Output of a DFT surrogate for real and hypothetical materials (not calculations).

[ML-r²SCAN and HSE06] Ta2V4O15 in P4/n, #85: total (electronic + ionic) dielectric constant = 36